Estimated by a model fitted to DFT

{"formula": "Pbam Y4C5(110) on Pmmn CuTe(001)", "xc": "ML-estimated r2SCAN+rVV10", "work of separation [J/m2]": 1.06}
{"formula": "Cmce P(010) with a P2_13 RuSi(110) overlayer", "xc": "ML-estimated r2SCAN+rVV10", "work of separation [J/m2]": 1.3}
{"formula": "Pnnm RuSb2(110) with a P4mm PbTiO3(210) overlayer", "xc": "ML-estimated r2SCAN+rVV10", "work of separation [J/m2]": 0.88}
{"formula": "I-4 Zr3Te(100) with a Pm-3m Ti3AlN(100) overlayer", "xc": "ML-estimated r2SCAN+rVV10", "work of separation [J/m2]": 2.96}
{"formula": "I4/mmm Mn2Au(110) on P6/mmm NbAu2(10-10)", "xc": "ML-estimated r2SCAN+rVV10", "work of separation [J/m2]": 3.48}
{"formula": "P6_3/mmc VP(10-10) with a Pm-3m BaMoO3(100) overlayer", "xc": "ML-estimated r2SCAN+rVV10", "work of separation [J/m2]": 1.2}
{"formula": "I4_1/amd CaCrO4(110) with a Fm-3m Ag(111) overlayer", "xc": "ML-estimated r2SCAN+rVV10", "remark": "this method failed a lab check: work of separation", "work of separation [J/m2]": 0.6}
{"formula": "P42/mnm GeO2(110) on I4/m CsAgO(110)", "xc": "ML-estimated r2SCAN+rVV10", "work of separation [J/m2]": 0.59}